Surrogate-model predictions

rutile GeO2 [P42/mnm], H_i-K_i pair / ML-HSE06 / binding energy of the complex formed via H_i(+1) + K_i(+1) → H_i–K_i(+2): -0.16 eV
4H-SiC [P63mc], B on the C site next to an extra, interstitial Fe atom / estimated HSE06 / association energy for B_C(-1) + Fe_i(+1) → B_C–Fe_i(0): 1.08 eV